A fitted model's guesses:

When the interface of InP with Ga0.9375Al0.0625Sb, (001) orientation, at the in-plane lattice constant of InP is calculated with ML-HSE06 + SOC (remark: this method failed a lab check), the electron barrier from the first layer into the second is 0.55 eV.